Approximate values from a learned model for materials that may not exist (not first-principles results)

Fm-3m LiI(100) on I-42d CuGaS2(110) by ML-r2SCAN+rVV10 with HSE06 band edges → valence offset (film less substrate) -0.9 eV
tetragonal SnO(001) deposited on rhombohedral Bi2Se3(0001) by ML-r2SCAN+rVV10 with HSE06 band edges → valence offset (film less substrate) 1.1 eV
Pnma CaZrO3(010) on P63/mmc WS2(0001), fit 2 by ML-r2SCAN+rVV10 with HSE06 band edges → valence offset (film less substrate) -1.3 eV
P-43m Cu3VSe4(110) on P-3m1 La2O3(0001) by ML-r2SCAN+rVV10 with HSE06 band edges → valence offset (film less substrate) 1.8 eV